Formula  Symmetry  Method  Result
BiLa6O3P2  C2/m  ML-r2SCAN+rVV10  lowest of the three principal unscreened plasma energies 1.76 eV
BaHfZrIr2  I-4m2  ML-DFT-r2SCAN  450 nm reflectance 42.4 %